Machine-learning estimates, not calculations

CsCl-type PrHg (110)/fcc Ni (111) was studied in ML-r²SCAN+rVV10, where its work per unit area to separate the interface into two free surfaces equals 3.08 J/m^2.
Within ML-r²SCAN+rVV10, P63/mmc C(0001) on Fddd InOF(011) (remark: this method failed a lab check: work of separation) is found to have a work per unit area to separate the interface into two free surfaces of 0.27 J/m^2.
L10 MnPt (001)/cubic NaBr (100) was studied in ML-r²SCAN+rVV10 (remark: this method failed a lab check: work of separation), where its work per unit area to separate the interface into two free surfaces equals 0.64 J/m^2.
Within ML-r²SCAN+rVV10, Pm-3m SrMg(111) on P-3m1 Ba5Nb4O15(0001) (remark: this method failed a lab check: work of separation) is found to have a work per unit area to separate the interface into two free surfaces of 2.17 J/m^2.